In place of calculations or measurements, all entries below give a machine-learned model's estimate of what the named method would yield. Some random noise has been added.

ML-predicted r2SCAN+rVV10 work of separation (relaxed separated slabs minus the joined interface, per unit area, with the impurity on its preferred side) for Hf(0001) deposited over O impurities at 8.5e14 cm⁻² on Fe2P-type Pd2Si(11-21) (remark: this method has passed no lab check, and failed one on pairs that react): about 2.3 J/m².
For Cu(111) bonded to orthorhombic perovskite-type NaTaO3(010) with B impurities at 6.7e14 cm⁻² in between (remark: this method failed a lab check: a work of adhesion's change between two substrates), the interfacial work of separation at the ML-predicted r2SCAN+rVV10 level of theory is 1.00 J/m².
Result for the Al(001)/rock salt-type HfC(110) stack with an amount of S equivalent to 1 ML between the layers (remark: this method has passed no lab check, and failed one on pairs that react), ML-predicted r2SCAN+rVV10 level, work of separation: 1.9 J/m².
ML-predicted r2SCAN+rVV10 film-substrate work of separation (including relaxation, with the impurity remaining on the surface where it is more stable) for a layer of NiAl(110) on a substrate of fluorite-type CoSi2(111) with B at a dose of 2.0e14 cm^-2 sandwiched between them (remark: this method has passed no lab check, and failed one on pairs that react): 3.03 J/m2.
At the ML-predicted r2SCAN level, the interfacial work of separation (both surfaces relaxed, impurity retained by the one that binds it more strongly) for an overlayer of Mo(110) on LaOCl(001) (matlockite structure) with S at a coverage of 0.58 ML at the buried interface (remark: not checked against measurements) is 0.02 J/m2.
Question: For Ta(110) deposited over C at a coverage of 0.89 ML on polar orthorhombic hafnia-type HfO2(110) (remark: not checked against measurements), what is the separation energy per unit area (after relaxation, impurity kept on the side that minimizes the energy) in ML-predicted r2SCAN? Answer: about 1.28 J/m2.
Using ML-predicted r2SCAN, we find that the work of separation (relaxed, with the impurity staying on whichever surface gives the lower energy) for an overlayer of Sn(100) on Mo-ended SrMoO3(001) (cubic perovskite structure) with Mn impurities at 9.6e14 cm⁻² at the buried interface (remark: not checked against measurements) is 2.3 J/m².
Evaluating the relaxed work of separation for the Ir(111)/wurtzite-type ZnO(10-10) stack with C at 0.19 monolayer coverage between the layers (remark: this method failed a lab check: a work of adhesion's change between two substrates) with ML-predicted r2SCAN+rVV10 gives 1.9 J/m2.
Here the relaxed separation work (lower of the values for leaving the impurity on the film or on the substrate) for Cr(110) in contact with rock salt-type MgO(110) across an interface containing H at a dose of 8.0e14 cm^-2 (remark: not checked against measurements) is given by ML-predicted r2SCAN as 1.49 J/m2.
The work of separation obtained with ML-predicted r2SCAN for In(101) in contact with zircon-type HfSiO4(101) across an interface containing 4.0 atoms of F per square nanometre (remark: not checked against measurements) is 1.5 J/m².
Our ML-predicted r2SCAN estimate of the relaxed film-substrate work of separation for the Au(001)/Hf-ended SrHfO3(101) (orthorhombic perovskite structure) interface after the addition of an amount of H equivalent to 1/4 ML (remark: not checked against measurements) is 0.51 J/m2.
As for the Co(0001)-on-ScPO4(100) (zircon structure) interface carrying an amount of F equivalent to 0.64 ML (remark: this method failed a lab check: a work of adhesion's change between two substrates), the relaxed work of separation with ML-predicted r2SCAN+rVV10 comes out at 0.4 J/m2.
Estimated relaxed separation work (lower of the values for leaving the impurity on the film or on the substrate) for Cu(001) bonded to corundum-type Al2O3(11-20) with a sheet density of 7.0e14 Si atoms per cm² in between (remark: not checked against measurements) (ML-predicted r2SCAN): 1.1 J/m².
Using ML-predicted r2SCAN, we find that the work of separation (relaxed separated slabs minus the joined interface, per unit area, with the impurity on its preferred side) for CuPd(110) in contact with monoclinic tungsten trioxide-type WO3(010) across an interface containing C at a coverage of 2/3 ML (remark: not checked against measurements) is 0.7 J/m².
We consider the TiN(001)/FeSi-type CoSi(110) interface after the addition of O at 0.42 monolayer coverage (remark: this method has passed no lab check, and failed one on pairs that react), for which the ML-predicted r2SCAN+rVV10 interfacial work of separation is 2.0 J/m².
ML-predicted r2SCAN+rVV10 separation energy per unit area (after relaxation, impurity kept on the side that minimizes the energy) for Pt(111) on wurtzite-type ZnO(10-10) with 0.60 ML of O where the two meet (remark: this method failed a lab check: a work of adhesion's change between two substrates): 0.97 J/m2.
The work of separation after relaxation that ML-predicted r2SCAN+rVV10 assigns to Sr-ended SrHfO3(101) (orthorhombic perovskite structure) coated with RuAl(110), with B at a dose of 4.5e14 cm^-2 at the boundary (remark: this method failed a lab check: a work of adhesion's change between two substrates) is 2.0 J/m².
ML-predicted r2SCAN puts the relaxed work of separation for CaMoO4(112) (scheelite structure) covered first with C at 1.29 monolayer coverage and then with Pb(111) (remark: not checked against measurements) at about 0.2 J/m².
